Estimated by a model fitted to DFT

Ni3N(11-21) on tetragonal YSi2(001) was studied in ML-r²SCAN+rVV10, where its work of separation W_sep equals 3.5 J/m^2.
Within ML-r²SCAN+rVV10, Nb3Se4(10-10) on LaSn3(100) is found to have a work of separation W_sep of 1.4 J/m^2.
a film of La(111) on PbWO4(001) was studied in ML-r²SCAN+rVV10 (remark: this method failed a lab check: a work of adhesion's change between two substrates), where its work of separation W_sep equals 1.4 J/m^2.
Pt(110) on Ir(110) was studied in ML-r²SCAN+rVV10, where its work of separation W_sep equals 5.9 J/m^2.
Within ML-r²SCAN+rVV10, a film of Rh(111) on YAlO3(001) (remark: this method failed a lab check: a work of adhesion's change between two substrates) is found to have a work of separation W_sep of 1.7 J/m^2.
ScPt(110) on Cu(100) was studied in ML-r²SCAN+rVV10, where its work of separation W_sep equals 2.9 J/m^2.
Pnnm CrB4(100) on Pm-3m Ni3Si(100) was studied in ML-r²SCAN+rVV10, where its work of separation W_sep equals 5.6 J/m^2.
Within ML-r²SCAN+rVV10, Ir(111) on MnF2(110) (remark: this method failed a lab check: work of separation) is found to have a work of separation W_sep of 0.7 J/m^2.
InSe(0001) (P-6m2) on Sr4P2O(001) was studied in ML-r²SCAN+rVV10, where its work of separation W_sep equals 0.4 J/m^2.
Within ML-r²SCAN+rVV10, NbSi2(0001) on FeAl3Si2(110) is found to have a work of separation W_sep of 2.9 J/m^2.
Within ML-r²SCAN+rVV10, Pt(111) on TaB(111) (CrB structure) (remark: this method has passed no lab check, and failed one on pairs that react) is found to have a work of separation W_sep of 5 J/m^2.
HfRu(110) on RbIO3(11-20) was studied in ML-r²SCAN+rVV10 (remark: this method failed a lab check: work of separation), where its work of separation W_sep equals 5.2 J/m^2.
Within ML-r²SCAN+rVV10, Pm-3n Nb3Au(100) on R-3m HgIn(11-20) is found to have a work of separation W_sep of 2.6 J/m^2.
Within ML-r²SCAN+rVV10, TiSi(110) on SnTe(110) (remark: this method failed a lab check: work of separation) is found to have a work of separation W_sep of 1.2 J/m^2.
Within ML-r²SCAN+rVV10, InSb(110) on Bi2O2Se(101) is found to have a work of separation W_sep of 0.4 J/m^2.
Co2MnAl(100) on Ni3Sn4(001) was studied in ML-r²SCAN+rVV10, where its work of separation W_sep equals 3.4 J/m^2.
Cr3C2(101) on AlGaAs2(100) [zincblende (110)] was studied in ML-r²SCAN+rVV10 (remark: this method failed a lab check: work of separation), where its work of separation W_sep equals 2.5 J/m^2.
Within ML-r²SCAN+rVV10, a film of Zr(0001) on AlF3(01−12) (remark: this method failed a lab check: a work of adhesion's change between two substrates) is found to have a work of separation W_sep of 1.2 J/m^2.
Pnma Nb2C(100) on Pm-3n Cr3Si(100) was studied in ML-r²SCAN+rVV10, where its work of separation W_sep equals 4.9 J/m^2.
TbHg(100) on Zn(0001) was studied in ML-r²SCAN+rVV10, where its work of separation W_sep equals 2.1 J/m^2.
NdSe2(10-2) on Na2Se(111) was studied in ML-r²SCAN+rVV10, where its work of separation W_sep equals 0.3 J/m^2.
Within ML-r²SCAN+rVV10, Ni3C(10-14) on Ti2N(110) is found to have a work of separation W_sep of 5.6 J/m^2.
Fm-3m Au(111) on I4/mmm WSi2(101) was studied in ML-r²SCAN+rVV10, where its work of separation W_sep equals 2.4 J/m^2.
Ti2C(100) on Sr2ZnN2(001) was studied in ML-r²SCAN+rVV10 (remark: this method failed a lab check: work of separation), where its work of separation W_sep equals 1.4 J/m^2.